Surrogate-model predictions

With ML-predicted HSE06, we obtain for a complex of the Be_Hf substitutional defect and substitutional Lu on the Hf site at nearest-neighbour separation in monoclinic HfO2 a pair binding energy at total charge -3 of -0.15 eV.
Calculations on the Ca-on-Ga substitution next to the Mn_i defect in wurtzite GaN with ML-predicted HSE06 yield a binding energy of the pair in charge state 0 of 0.93 eV.
With ML-estimated HSE06, we obtain for a nearest-neighbor pair of interstitial silicon and a nitrogen interstitial in silicon a binding energy at E_F = the conduction band's bottom of 2.75 eV.
With ML-HSE06, we obtain for Ag at a site normally held by In and the Ga-on-P substitution side by side in zinc-blende InP a complex binding energy for total charge -2 of 0.48 eV.
Calculations on the Mn_i defect with substitutional Ba on the Si site as its nearest neighbour in 3C-SiC with ML-predicted HSE06 yield an association energy for Ba_Si(0) + Mn_i(+2) → Ba_Si–Mn_i(+2) of 1.89 eV.
Calculations on Zr on O's site next to interstitial N in baddeleyite (ZrO2) with surrogate HSE06 yield a binding energy (positive if they attract) (Zr_O(-1) + N_i(-2) → Zr_O–N_i(-3)) of 0.7 eV.
Calculations on the Lu-on-Ga substitution as a nearest neighbour of C at a site normally held by As in zinc-blende GaAs with estimated HSE06 yield a binding energy (positive if they attract) (C_As(-1) + Lu_Ga(0) → C_As–Lu_Ga(-1)) of 0.25 eV.
Calculations on one Fe atom in place of a host Ga atom in the first coordination shell of a single La atom replacing Ga in β-Ga2O3 with ML-HSE06 yield a fixed-charge binding energy for Fe_Ga(-1) + La_Ga(0) → Fe_Ga–La_Ga(-1) of 0.16 eV.
With estimated HSE06, we obtain for a complex of substitutional Li on the Al sublattice and Li at an Al site in alpha-Al2O3 (space group R-3c) a defect-pair binding energy for Li_Al(-1) + Li_Al(-1) → Li_Al–Li_Al(-2) of 0.5 eV.
Calculations on the nearest-neighbour pair of Cl occupying one N site and the Fe_Al substitutional defect in wurtzite AlN with ML-HSE06 yield a Fermi-level-dependent binding energy at the conduction band's bottom of 1.07 eV.
Calculations on the F_N-W_B pair in bulk hexagonal BN with surrogate HSE06 yield a binding energy in the neutral charge state of 3.38 eV.
Calculations on a Fe atom occupying a Hf site paired with Sr substituting for Hf in Hf0.5Zr0.5O2 in hafnia's polar orthorhombic form, with Hf and Zr in alternate (001) planes with ML-HSE06 yield an equilibrium binding energy at mid-gap of -0.09 eV.
Calculations on the Ag_Al-Cu_i complex in zinc-blende AlAs with ML-predicted HSE06 yield a binding energy (positive if they attract) (Ag_Al(-2) + Cu_i(+1) → Ag_Al–Cu_i(-1)) of 1.06 eV.